WSe<sub>2</sub> monolayer/VTe<sub>2</sub>; ML-r²SCAN+rVV10; unrelaxed work of adhesion 0.29 J/m²
PtS<sub>2</sub> monolayer/Ru(11-20); ML-r²SCAN+rVV10; unrelaxed work of adhesion 4.72 J/m²
ZrSe<sub>2</sub> monolayer/Fe(110); ML-r²SCAN+rVV10; unrelaxed work of adhesion 1.62 J/m²
PdS<sub>2</sub> monolayer/Co(0001); ML-r²SCAN+rVV10; unrelaxed work of adhesion 2.22 J/m²
GeSe monolayer/IrTe<sub>2</sub>; ML-r²SCAN+rVV10; unrelaxed work of adhesion 0.40 J/m²
ZrSe<sub>2</sub> monolayer/Ta(111); ML-r²SCAN+rVV10; unrelaxed work of adhesion 2.25 J/m²
h-BN monolayer/Sn(101); ML-r²SCAN+rVV10; unrelaxed work of adhesion 0.27 J/m²
monolayer PtTe2 on 1T-TaSe2; ML-r²SCAN+rVV10; unrelaxed work of adhesion 0.31 J/m²
GeS monolayer/Fe(110); ML-r²SCAN+rVV10; unrelaxed work of adhesion 3.27 J/m²
SnS monolayer/Td-WTe<sub>2</sub>; ML-r²SCAN+rVV10; unrelaxed work of adhesion 0.32 J/m²
ZrS<sub>3</sub> monolayer/Al(110); ML-r²SCAN+rVV10; unrelaxed work of adhesion 1.38 J/m²
GeS monolayer/Cu(110); ML-r²SCAN+rVV10; unrelaxed work of adhesion 1.72 J/m²
monolayer HfSe2 on In(101); ML-r²SCAN+rVV10; unrelaxed work of adhesion 0.48 J/m²
WSSe monolayer (S side down)/Ru(10-11); ML-r²SCAN+rVV10; unrelaxed work of adhesion 1.58 J/m²
monolayer MoSi2N4 on PtTe; ML-r²SCAN+rVV10; unrelaxed work of adhesion 0.30 J/m²
SnSe<sub>2</sub> monolayer/Sn(100); ML-r²SCAN+rVV10; unrelaxed work of adhesion 0.70 J/m²
GaS monolayer/Ti<sub>2</sub>CCl<sub>2</sub>; ML-r²SCAN+rVV10; unrelaxed work of adhesion 0.23 J/m²
monolayer ZrS3 on V(110); ML-r²SCAN+rVV10; unrelaxed work of adhesion 6.04 J/m²
BiOBr monolayer/Sn(100); ML-r²SCAN+rVV10; unrelaxed work of adhesion 0.28 J/m²
WSi<sub>2</sub>N<sub>4</sub> monolayer/CoSi<sub>2</sub>(111); ML-r²SCAN+rVV10; unrelaxed work of adhesion 0.34 J/m²
SnS<sub>2</sub> monolayer/In(101); ML-r²SCAN+rVV10; unrelaxed work of adhesion 0.61 J/m²
monolayer PtTe2 on NiAl(110); ML-r²SCAN+rVV10; unrelaxed work of adhesion 1.08 J/m²
monolayer SnO on RhTe2; ML-r²SCAN+rVV10; unrelaxed work of adhesion 0.33 J/m²
WS<sub>2</sub> monolayer/In(101); ML-r²SCAN+rVV10; unrelaxed work of adhesion 0.40 J/m²
MoS<sub>2</sub> monolayer/NbS<sub>2</sub>; ML-r²SCAN+rVV10; unrelaxed work of adhesion 0.32 J/m²
arsenene monolayer/Ni(110); ML-r²SCAN+rVV10; unrelaxed work of adhesion 2.94 J/m²
WSe<sub>2</sub> monolayer/Mo(110); ML-r²SCAN+rVV10; unrelaxed work of adhesion 1.32 J/m²
GaS monolayer/Pt(100); ML-r²SCAN+rVV10; unrelaxed work of adhesion 1.28 J/m²
HfS<sub>2</sub> monolayer/PdTe<sub>2</sub>; ML-r²SCAN+rVV10; unrelaxed work of adhesion 0.24 J/m²
monolayer α-In2Se3 (octahedral In down) on Al(111); ML-r²SCAN+rVV10; unrelaxed work of adhesion 0.87 J/m²
MoTe<sub>2</sub> monolayer/Ti<sub>2</sub>CCl<sub>2</sub>; ML-r²SCAN+rVV10; unrelaxed work of adhesion 0.27 J/m²
PtTe<sub>2</sub> monolayer/Sn(101); ML-r²SCAN+rVV10; unrelaxed work of adhesion 0.53 J/m²